Surrogate-model predictions

formula & method & remark & separation work [J/m^2] \\
\hline
molybdenum(110) on a ruthenium dioxide (110) substrate & ML-predicted r2SCAN+rVV10 & this method has passed no lab check, and failed one on pairs that react & 4 \\